Calculated results with some random noise added

Task: estimate the approximate HSE06 result for the Mg_Si-N_O pair in α-quartz SiO2 (remark: Mg_Si–N_O can rearrange into a lower defect).
Answer: -1/-2 thermodynamic level (from VBM) 4.93 eV

Task: estimate the approximate HSE06 result for a vacancy on the O site in theta-Al2O3.
Answer: ε(0/-1) referenced to the valence band edge 6.22 eV

Task: estimate the approximate HSE06 result for F replacing an O atom next to substitutional La on the Zr sublattice in HfZrO4 in Pc (an ordered alloy) (remark: F_O–La_Zr(-2) has rearranged away from the named sites; the host may rearrange around F_O–La_Zr(-2)).
Answer: 0/-2 charge-state transition energy above the VBM 5.17 eV

Q: What does approximate HSE06 give for As on B's site next to a vacancy of B in zinc-blende BAs?
A: The charge-neutral pair binding energy is 2.41 eV.

Task: estimate the approximate HSE06 result for the B_Be-V_O complex in wurtzite BeO in P63mc (remark: B_Be–v_O can rearrange into a lower defect).
Answer: binding energy of the pair in charge state +3 -1.09 eV

Q: What does approximate r2SCAN give for the +2 state of interstitial Mg atoms in Ge (diamond-cubic)?
A: The kinetic barrier to long-range diffusion (in all three dimensions) is 1 eV.

Task: estimate the approximate HSE06 result for the 1NN complex of Si occupying one C site with the Sn-on-C substitution in C in Fd-3m (remark: Si_C–Sn_C(-2) may not be converged).
Answer: binding energy evaluated at the conduction band's bottom -2.08 eV

Q: What does approximate HSE06 give for P substituting for Si in hafnon, HfSiO4 (remark: some electrons of P_Si(-3) may be the host's own; some electrons of P_Si(-5) may be the host's own; P_Si(-5) may not be converged)?
A: The ε(-3/-5) above the valence band maximum is 6.92 eV.